Estimated by a model fitted to DFT

At the ML-HSE06 level, a complex of substitutional Sb on the Si sublattice and the Si vacancy in 3C-SiC shows a binding energy (positive if they attract) (Sb_Si(+1) + v_Si(-1) + e⁻ → Sb_Si–v_Si(-1)) of 1.12 eV.